Estimates only: a machine-learned model predicted what each named method would give, and no value below is a calculation or measurement. Some random noise has been added.

The surrogate r2SCAN result for the relaxed separation work (lower of the values for leaving the impurity on the film or on the substrate) of the Sn(100)-on-Co-ended FeSi-type CoSi(111) interface carrying Ti at an areal density of 8.3 nm^-2 (remark: not checked against measurements) is 2.3 J/m2.
Note on Ni on Si(001) with an extra vanadium atom between lattice sites at the interface (remark: an idealized interface): dopant segregation energy (best interface site relative to the semiconductor interior, negative if the interface is preferred) with surrogate r2SCAN is about -2.6 eV.
This section concerns the Ni(111)/ZnTiO3(0001) (ilmenite structure) boundary decorated with an amount of O equivalent to 1/2 ML (remark: not checked against measurements), whose relaxed film-substrate work of separation in surrogate r2SCAN is about 0.3 J/m².
[surrogate r2SCAN] The segregation energy (minimum dopant energy over interface sites minus its energy within the semiconductor) for an interface between Sc3RuC4 (relaxed from COD 4302610) and Si(110) containing the Bi-on-Si substitution (remark: an idealized interface) is -1.77 eV.
